| compound | space group | theory | ε2 at 1.25 eV excluding the intraband (Drude) term |
|---|---|---|---|
| BaMgCo2 | P4/mmm | ML-r²SCAN | 17.8 |